Compound & Functional & Remark & Density [g/cm³] \\
\hline
a-Al₀.₆B₀.₂₈P₀.₁₂O₁.₆₂ & ML-r2SCAN+rVV10 & a learned potential made the glass & 2.67 \\
amorphous Si90Hf7Al3 oxide & ML-r2SCAN+rVV10 & a learned potential made the glass & 2.62 \\
a-Te₀.₅₂Ge₀.₃₈Al₀.₁O₁.₉₅ & ML-r2SCAN+rVV10 & a learned potential made the glass & 4.86 \\
amorphous Si51Zr30Hf19 oxide & ML-r2SCAN+rVV10 & a learned potential made the glass & 4.40 \\